Estimated by a model fitted to DFT

ML-r2SCAN+rVV10 run on P4/mmm NbIr(101) on R-3m Bi2Te2Se(0001) (remark: this method failed a lab check: work of separation) finished: work of separation per unit area = 1.37 J m-2